Surrogate-model predictions

| formula | theory | remark | result |
|---|---|---|---|
| Ru2Si(100) (Pnma)/Re(0001) (P6_3/mmc) | surrogate r2SCAN+rVV10 | - | interface separation energy 5.07 J m⁻² |
| P4/mbm Hf3Ge2(110) on R-3m PdCoO2(0001) | surrogate r2SCAN+rVV10 | - | interface separation energy 5.44 J m⁻² |
| YP(100) (Fm-3m)/Ni3Sn4(001) (C2/m) | surrogate r2SCAN+rVV10 | - | interface separation energy 1.26 J m⁻² |
| Ca(111)–Mg-terminated KMgF3(001) (cubic perovskite type) interface | surrogate r2SCAN+rVV10 | this method failed a lab check: a work of adhesion's change between two substrates | work of interfacial separation per unit area 0.41 J m⁻² |
| AgMg(110)–TiSi(110) (FeB type) interface | surrogate r2SCAN+rVV10 | this method has passed no lab check, and failed one on pairs that react | work of interfacial separation per unit area 1.86 J m⁻² |
| GeAsSe(001) (Pnna)/AgTcO4(001) (I4_1/a) | surrogate r2SCAN+rVV10 | - | interface separation energy 0.35 J m⁻² |
| Cmcm CaPtO3(010) on R-3m Sr2NBr(10-14) | surrogate r2SCAN+rVV10 | - | interface separation energy 2.26 J m⁻² |
| P63/mmc Co(10-10) on P-3m1 Ge2As2Te5(0001) | surrogate r2SCAN+rVV10 | this method failed a lab check: work of separation | interface separation energy 1.48 J m⁻² |
| Sr(111)–BaO-terminated BaZrO3(001) (cubic perovskite type) interface | surrogate r2SCAN+rVV10 | this method failed a lab check: a work of adhesion's change between two substrates | work of interfacial separation per unit area 0.64 J m⁻² |
| Cu3Au(100) (Pm-3m)/Y2C(0001) (R-3m) | surrogate r2SCAN+rVV10 | - | interface separation energy 3.01 J m⁻² |
| C2/m Pt3Si(10-1) on Pnnm Pd2B(101) | surrogate r2SCAN+rVV10 | - | interface separation energy 2.79 J m⁻² |
| NbRu(111) (P4/mmm)/ZrTe5(010) (Cmcm) | surrogate r2SCAN+rVV10 | - | interface separation energy 2.06 J m⁻² |
| Sn(110) (I4_1/amd)/TaRuSb(110) (F-43m) | surrogate r2SCAN+rVV10 | this method failed a lab check: work of separation | interface separation energy 2.26 J m⁻² |
| Pmc21 AlInN2(100) [wurtzite (11-20)] on Fm-3m Rb2Te(111) | surrogate r2SCAN+rVV10 | - | interface separation energy 0.42 J m⁻² |
| TaN(10-10) (P-6m2)/Cu2SiS3(010) (Cc) | surrogate r2SCAN+rVV10 | this method failed a lab check: work of separation | interface separation energy 0.58 J m⁻² |
| Fm-3m Rb2O(111) on P42/mnm SnO2(100) | surrogate r2SCAN+rVV10 | - | interface separation energy 0.71 J m⁻² |
| Cmcm YGe3(010) on Pnnm NiSb2(101) | surrogate r2SCAN+rVV10 | - | interface separation energy 1.98 J m⁻² |
| Ni(110) (Fm-3m)/LaSeF(10-10) (P6_3/mmc) | surrogate r2SCAN+rVV10 | this method failed a lab check: work of separation | interface separation energy 0.63 J m⁻² |
| FePt(101) (P4/mmm)/MoB2(10-14) (R-3m) | surrogate r2SCAN+rVV10 | - | interface separation energy 3.27 J m⁻² |
| Hf3Te2(001) (I4/mmm)/NdSF(001) (P4/nmm) | surrogate r2SCAN+rVV10 | this method failed a lab check: work of separation | interface separation energy 0.32 J m⁻² |
| P63/mmc TaS2(0001) on Fm-3m BaO(100) | surrogate r2SCAN+rVV10 | this method failed a lab check: work of separation | interface separation energy 0.68 J m⁻² |
| V3B4(112) (Immm)/Mo2C(101) (Pbcn) | surrogate r2SCAN+rVV10 | - | interface separation energy 4.5 J m⁻² |
| Li(100) (Im-3m)/ThRh3(100) (Pm-3m) | surrogate r2SCAN+rVV10 | - | interface separation energy 3.14 J m⁻² |
| P4/nmm InBi(001) on Fd-3m ScNi2(100) | surrogate r2SCAN+rVV10 | - | interface separation energy 2.08 J m⁻² |